## rhombohedral HfNiO₃ (space group R-3c), temperature: 300
ML-r2SCAN meta-GGA results
mean lattice thermal conductivity with one isotope of each element at 300 K by the Boltzmann equation in r2SCAN: 9.3 W/(m K)

## tetragonal BiTaO₄ (bismuth orthotantalate) (space group I4₁/a)
ML-r2SCAN meta-GGA results
mean lattice thermal conductivity with one isotope of each element at 300 K by the Boltzmann equation in r2SCAN: 1.70 W/(m K)

## trigonal BaCaW₂O₈ (space group P-3), at T = 300 K
ML-r2SCAN meta-GGA results
isotopically pure lattice thermal conductivity: 1.08 W/(m K)

## Tl2CdGeS4 (space group I-42m), at 300 K
ML-r2SCAN+rVV10 results
isotopically pure lattice thermal conductivity: 0.61 W/(m K)